# Approximate values from a learned model (not simulated directly)

When the (001) surface of lutetium sesquioxide (Pnma, #62) is calculated with ML-r²SCAN, the IP is 6.12 eV.
When Re2Lu5C7 (Cmmm, #65) is calculated with ML-r²SCAN, the predicted band gap Eg is 0.00 eV.
When ordered CuGa0.5Al0.5SeS (C2, #5) is calculated with ML-r²SCAN, the bulk modulus B is 79 GPa.
We ran ML-r²SCAN on Gd2TeO6 (P212121, #19) and found that its predicted band gap Eg is 3.91 eV.
When a dilute W dopant in face-centered cubic elemental rhodium is calculated with ML-r²SCAN, the E_sol relative to the pure solute element is -1.14 eV.
When F-43m ZnTe(110) deposited on Cmcm CrB(010) is calculated with ML-r²SCAN+rVV10 (remark: this method failed a lab check), the work of separation (WoS) is 2.03 J m-2.
We ran ML-r²SCAN on BaHf on top of a-HfSiO4, interfacial oxygen 4.5 nm⁻² (remark: a learned potential made the glass; this method failed a lab check) and found that its effective gate work function φm,eff is 3.55 eV.
We ran ML-r²SCAN on a learned potential's paths on O vacancy diffusion in scheelite calcium wolframate (ion charge: -2, path: the easiest) and found that its migration energy ΔEm is 0.72 eV.
When C12H4B2Br2Cl4 (C2/c, #15) is calculated with ML-r²SCAN+rVV10, the hole effective mass mp* is 4.3 m₀.
We ran ML-r²SCAN with hybrid band edges on Ge covered by a-SiO1.71N0.19 (remark: a learned potential made the glass; this method failed a lab check) and found that its conduction band offset (CBO, Si1O1.71N0.19 minus Ge) is 4.21 eV.
We ran ML-r²SCAN+rVV10 on amorphous Al95Hf5 oxynitride with 48% N (remark: a learned potential made the glass) and found that its elastic modulus (E) is 197 GPa.
When the (301) surface of MgIn8 (I4/mmm, #139) is calculated with ML-r²SCAN, the ΔE_S* (r2SCAN) is -0.91 eV.